Estimated by a model fitted to DFT

## PrHg(110) (Pm-3m) covered by Ti2O(0001) (P-3m1)
ML-predicted r2SCAN+rVV10 results
interfacial work of separation: 2.69 J m⁻²

## PdGa(110) (P2_13) covered by Ag(110) (Fm-3m)
ML-predicted r2SCAN+rVV10 results
interfacial work of separation: 2.57 J m⁻²

## Ca2SiO4(100) (Pnma) covered by ZrSiSe(001) (P4/nmm)
ML-predicted r2SCAN+rVV10 results
remark: this method failed a lab check: work of separation
interfacial work of separation: 0.39 J m⁻²

## Tb2O2Te(103) (I4/mmm) covered by NbFeSb(110) (F-43m)
ML-predicted r2SCAN+rVV10 results
interfacial work of separation: 1.35 J m⁻²